Properties predicted by machine learning for materials that may not exist

1. Na2La2CuB3O9 [Ima2, orthorhombic]: ML-DFT (r2SCAN) electron polaron mass 1.99 m_e
2. LaAg3(CN)6·3H2O [P6_3/mcm, hexagonal]: ML-r2SCAN + spin-orbit coupling valence spin splitting 0.00 meV
3. AgMnTeSeO8 [P-3, trigonal]: ML-r2SCAN+U Curie Weiss temperature 5 K
4. ordered Hf2.5Ti2.5V4 [P-62m, hexagonal]: ML-DFT (r2SCAN) elastic constant (C44) 33.9 GPa